Rough figures, taken from calculations and perturbed at random

Crystal & Space group & Case & Method & Remark & Result \\
\hline
monoclinic HfO2 & P21/c & Lu on Hf's site next to N on O's site & approximate DFT-HSE06 & the host may rearrange around Lu_Hf–N_O(+3); the host may rearrange around Lu_Hf–N_O(+2) & transition level below conduction band (+3/+2) 3.8 eV \\
diamond cubic silicon & - & substitutional Te paired with interstitial Cl (Te_Si–Cl_i) & approximate DFT-HSE06 & Te_Si–Cl_i(+3) is lower with its parts further apart; at or just beyond a band edge in HSE06 & transition level above valence band (+3/+1) -0.32 eV \\
wurtzite GaN & P63mc & Mn on Ga's site next to interstitial Be & approximate DFT-HSE06 & - & binding energy (positive if they attract) (Mn_Ga(0) + Be_i(+2) → Mn_Ga–Be_i(+2)) -0.18 eV \\
h-BN & P63/mmc & C on B's site next to N on B's site & approximate DFT-HSE06 & - & transition level below conduction band (+1/0) 2.72 eV \\
wurtzite zinc oxide & P6_3mc & Zn-site In paired with Zn-site Mg (InZn–MgZn) & approximate DFT-HSE06 & - & binding energy (positive if they attract) (between neutral defects) 0.15 eV \\
beta-gallium oxide & C2/m & Ga-site Ti paired with a vacant O site (TiGa–VO) & approximate DFT-HSE06 & - & transition level above valence band (+1/0) 3.18 eV \\
m-zirconia & - & Zr-site Ge paired with Zr-site Sc (GeZr–ScZr) & approximate DFT-HSE06 & - & binding energy (positive if they attract) (between neutral defects) 0.3 eV \\
2H-aluminum nitride & - & Al-site Mg paired with Al-site Si (MgAl–SiAl) & approximate DFT-HSE06 & - & transition level above valence band (+1/0) 0.28 eV \\
alpha-alumina & R-3c & Al-site La paired with Al-site Si (LaAl–SiAl) & approximate DFT-HSE06 & some electrons of La_Al–Si_Al(-3) may be the host's own & transition level below conduction band (-1/-3) 0.75 eV \\
4H-silicon carbide & - & Si-site As paired with C-site N (AsSi–NC) & approximate DFT-HSE06 & - & binding energy (positive if they attract) (Fermi level at the conduction band's bottom) 1.36 eV \\
monoclinic ordered Hf0.5Zr0.5O2 & Pc & Hf-site Si paired with interstitial H (Si_Hf–H_i), alloy in an ordered configuration & approximate DFT-HSE06 & - & binding energy (positive if they attract) (Si_Hf(0) + H_i(+1) → Si_Hf–H_i(+1)) 0.74 eV \\
cubic Sc2O3 & Ia-3 & F on O's site next to N on O's site & approximate DFT-HSE06 & - & transition level above valence band (+1/0) 1.71 eV \\
α-quartz SiO2 & P3221 & vacancy of O next to a vacancy of O & approximate DFT-HSE06 & v_O–v_O(+4) may not be converged & binding energy (positive if they attract) (v_O(+2) + v_O(+2) → v_O–v_O(+4)) 0.41 eV \\
zinc-blende Si0.5Ge0.5 & - & Ge-site B paired with a vacant Ge site (BGe–VGe), alloy in an ordered configuration & approximate DFT-HSE06 & B_Ge–v_Ge(+1) can rearrange into a lower defect; B_Ge–v_Ge(0) can rearrange into a lower defect; at or just beyond a band edge in HSE06 & transition level above valence band (+1/0) 0.16 eV \\
beta-silicon nitride & - & vacant N site paired with interstitial H (Va_N–H_i) & approximate DFT-HSE06 & v_N–H_i(-4) may not be converged; at or just beyond a band edge in HSE06 & transition level above valence band (-3/-4) 5.55 eV \\